Output of a DFT surrogate.

crystal & space group & system & method & remark & result \\
\hline
W$_{3}$Si/HfO$_{2}$ & - & - & ML-r²SCAN & a learned potential made the glass; this method failed a lab check & eWF 3.96 eV \\
junction between Ba$_{x}$Pb$_{1-x}$HfO$_{3}$ (x = 0.5) and BaSnO$_{3}$ (substrate: Y$_{0.5}$Bi$_{0.5}$Sc$_{0.75}$Lu$_{0.25}$O$_{3}$(001)) & - & - & an ML model of a dielectric-dependent hybrid + spin-orbit coupling & this method failed a lab check & ΔE$_{v}$ (Ba$_{0.5}$Pb$_{0.5}$HfO$_{3}$ relative to BaSnO$_{3}$) 1.15 eV \\
amorphous Sc48Ge31Mg21 oxide & - & - & an ML model of a learned potential & - & mass per unit volume 3.75 g/cm3 \\
Mg$_{2}$Fe$_{5}$Be$_{2}$S$_{9}$ & C2 & (1 0 $\bar{3}$) face & ML-r²SCAN+rVV10 & - & valence band maximum below the vacuum level 5.15 eV \\
Fe$_{2}$CaZnTi$_{2}$O$_{9}$ & P2$_{1}$/c & - & ML-HSE06 & - & static k value 43.5 \\
AlSn$_{4}$Te$_{5}$ & Imm2 & - & ML-r²SCAN+rVV10 & - & heat of formation -0.26 eV atom⁻¹ \\
Pb3YGaSe3 & P-6m2 & - & ML-r²SCAN+rVV10 & - & incompressibility 46.6 GPa \\
Mn$_{3}$Al$_{19}$Fe$_{4}$Co$_{6}$ & C2/m & - & ML-r²SCAN & - & estimated band gap 0.00 eV \\
Sc4NbVAs2O16 & C2/c & - & ML-r²SCAN & - & G-modulus 77 GPa \\
TlGdI & R$\bar{3}$m & - & ML-HSE06+D3 & - & estimated band gap 0.05 eV \\
La(111) on Ta-ended TaN(10−12) (tungsten carbide structure) & - & - & ML-r²SCAN+rVV10 & this method failed a lab check & work of separation W$_{sep}$ 3.02 J m-2 \\
amorphous Co50Si36N14 at 2.682 g/cm³ & - & - & ML-r²SCAN+rVV10 & a learned potential made the glass & E-modulus 230 GPa \\
Nb(110)/scheelite-type SrMoO$_{4}$(001) interface & - & - & ML-r²SCAN+rVV10 & this method failed a lab check & work of separation W$_{sep}$ 1.94 J m-2 \\
film of monoclinic ZnWO$_{4}$(010) on cubic Si(111) & - & - & ML-r²SCAN+rVV10 with HSE06 band edges & - & ΔE$_{v}$ (ZnWO$_{4}$ relative to Si) -3.45 eV \\
Zr2PdSn & I4/mmm & - & ML-r²SCAN & - & G-modulus 37.2 GPa \\
K2Na3Li3Ru2O10 & P-1 & temperature: 300 & ML-r²SCAN & - & average lattice thermal conductivity κ$_{L}$ at 300 K without isotope scattering (Boltzmann transport equation, r2SCAN) 1.12 W/(m·K) \\
amorphous germanium-silicon-sulfur (5 at.% Ge, 18 at.% Si and 77 at.% S) & - & - & an ML model of a learned potential & - & mass per unit volume 1.80 g/cm3 \\
Ge5Si11 & P1 & Al on Ge's site & ML-r²SCAN with HSE06 band edges & further charges may be stable & trap level E$_{t}$ − E$_{v}$ (+/0) 0.01 eV \\
CaY2GeS2 & Cmcm & (023) surface & ML-r²SCAN+rVV10 & - & work function 3.04 eV \\
AgB$_{3}$O$_{5}$ & Pna2$_{1}$ & - & ML-r²SCAN & - & electron effective mass m* 0.78 m0 \\
Rb2NaCrH6 & Fm-3m & - & ML-r²SCAN & - & m$_{h}$* 33 m0 \\
Pd$_{4}$Cu$_{3}$P & P$\bar{3}$m1 & - & ML-r²SCAN & - & heat of formation -0.24 eV atom⁻¹ \\
VPb$_{6}$O$_{5}$F$_{7}$ & P2$_{1}$/c & - & an ML model of a calculation of effective masses (r²SCAN on HSE06's structure, without spin-orbit coupling) & - & average hole effective mass 4.1 m0 \\
ScO & P63/m & neutral O vacancy, O-rich & ML-r²SCAN & - & formation energy 6.77 eV \\
CoAl$_{2}$Si & P2$_{1}$/m & - & ML-r²SCAN & - & estimated band gap 0.00 eV \\
amorphous bismuth-phosphorus-tellurium-selenium (19 at.% Bi, 4 at.% P, 43 at.% Te and 34 at.% Se) & - & - & ML-r²SCAN+rVV10 & a learned potential made the glass & density (d) 5.63 g/cm3 \\
rhombohedral PdCoO$_{2}$(0001)/cubic LaAlO$_{3}$(110) stack & - & - & ML-r²SCAN+rVV10 & this method failed a lab check & work of separation W$_{sep}$ 2.31 J m-2 \\
YFe3Al2 & Cmmm & - & ML-r²SCAN & - & heat of formation -0.24 eV atom⁻¹ \\
Sc2Te2Se & P63/mmc & Cl on Se's site & ML-r²SCAN+rVV10 with HSE06 band edges & further charges may be stable & trap level E$_{t}$ − E$_{v}$ (+/0) 0.77 eV \\
a-Si$_{24.9}$Sr$_{9.8}$Sc$_{6.1}$O$_{40.3}$N$_{19}$ & - & - & ML-r²SCAN & a learned potential made the glass & estimated bandgap energy with band tails included 3.29 eV \\
PtIn$_{2}$/AlGaN$_{2}$(10$\bar{1}$0) Schottky contact & - & - & ML-r²SCAN & - & interface energy 2.09 J m-2 \\
La$_{4}$BiO$_{4}$I & C2/m & (0 2 3) face & ML-r²SCAN & - & valence band maximum below the vacuum level 3.08 eV \\